Machine-learning estimates, not calculations

With surrogate HSE06, we obtain for the Hᵢ–Beᵢ pair in IGZO in P2/m, no. 10 (chemically ordered alloy) an E_b (energy released on pairing) for E_F at the VBM of -0.54 eV.
With surrogate HSE06, we obtain for the Zr_{Hf}–Zn_{Hf} pair in hafnon (hafnium silicate) an E_b (energy released on pairing) for Zn_{Hf}⁻² + Zr_{Hf}⁻¹ ⇌ (Zn_{Hf}-Zr_{Hf})⁻³ of -0.54 eV.